crystal & space group & method & ideal solar cell efficiency η (thickness L = 0.5 μm, direct absorption) [%] \\
\hline
cesium mercury cobalt fluoride (Cs3HgCo2F9) & Cc, #9 & ML-r²SCAN+U shifted to the HSE06 gap & 0 \\